Pd(111)–1L-PtTe2 interface by ML-r2SCAN+rVV10 → unrelaxed work of adhesion 1.93 J/m^2